Approximate values from a learned model for possibly hypothetical materials:

ML-r2SCAN with HSE06 band edges gives a RhPb2/Si(111) stack (remark: this method failed a lab check) an electron barrier of 0.63 eV.
ML-HSE gives AgPSe [Pnma] an estimated band gap of 0.13 eV.
ML-r2SCAN with hybrid band edges predicts that amorphous Mg0.8Si0.2O1.2 on monolayer MoS2 (remark: a learned potential made the glass; this method failed a lab check) has an electron barrier of 3.15 eV.
ML-r2SCAN+rVV10 gives ScAsS3 [Pnma] a mean lattice thermal conductivity with one isotope of each element at 300 K by the Boltzmann equation in r2SCAN of 4.2 W/(m K).
ML-r2SCAN+rVV10 predicts that two-layer Sb2TeSe2 (remark: this method failed a lab check) has a work of separation of 0.311 J/m².
ML-r2SCAN+rVV10 with HSE06 band edges gives the ML WS2/ZrSiTe interface (remark: this method failed a lab check) an electron barrier of 1.14 eV.
ML-HSE predicts that La3Tc4SnRu4O24 [Pmma] has an estimated band gap of 0.23 eV.
ML-r²SCAN gives CuNiF7 [Imma] a shear modulus of 21.1 GPa.
ML-r2SCAN+rVV10 with HSE06 band edges predicts that As2Se3(010) contacted by Pd16S7(110) (remark: this method failed a lab check) has an electron barrier of 1.07 eV.
ML-r²SCAN gives amorphous Si54Sc35Al11 oxide (remark: a learned potential made the glass) a formation energy of -3.18 eV/atom.
ML-r²SCAN gives NaY3Se4 [Pm-3m] an estimated band gap of 0.00 eV.
ML-r²SCAN predicts that Cs3Gd(BH4)6 [P2_1/c] has a hole mass of 7.1 m_e.
ML-r2SCAN with hybrid band edges predicts that the Sr0.8Zr0.2O1.2/InP insulator-semiconductor interface (remark: a learned potential made the glass; this method failed a lab check) has an electron barrier of 2.04 eV.
ML-r2SCAN+rVV10 gives Al5InBi3AsP2 [Pna21] a hole mass of 0.42 m_e.
ML-r²SCAN gives the (01-12) surface of CdZr4(PO4)6 [R-3] (from the bulk band edges) an ionization potential of 8.63 eV.
ML-HSE predicts that Ta3GeTe3 [P6_3/m] has an estimated band gap of 0.00 eV.
ML-r²SCAN gives one ruthenium and one arsenic atom with their lattice sites swapped in Ru3AsB [Pm-3m] (charge: 0) an energy to exchange two nearby atoms of 3.44 eV.
ML-HSE06 + SOC predicts that Cd0.9375Mg0.0625S0.0625Se0.9375/InAlAs (In content 56.25%) (substrate: InP(001)) (remark: this method failed a lab check) has an electron barrier from the first layer into the second of 0.48 eV.
ML-r²SCAN predicts that the (001) surface of HfGa2V [I-4m2] has a surface energy of 1.85 J/m².
ML-r²SCAN predicts that a-Co0.52Fe0.19Ni0.19Bi0.1 (remark: a learned potential made the glass; the modulus is about 15% above a fully relaxed glass's) has a Young's modulus of 113 GPa.
ML-HSE06 + SOC gives SiGe (Ge content 96.875%)/AlGaAs (Al content 25%) (substrate: In0.1875Ga0.8125As(001)) (remark: this method failed a lab check) a hole barrier from the first layer into the second of 0.69 eV.
ML-HSE predicts that ordered MnTe0.5S0.5 [P-6m2] has an estimated band gap of 1.10 eV.
ML-r²SCAN gives Co28Al [I-43m] a plasma frequency of 5.04 eV.
ML-r2SCAN+U predicts that Mn2SnO4 [P4_322] (evaluated at temperature T = 300 K) has an isotopically pure lattice thermal conductivity of 9.2 W/(m K).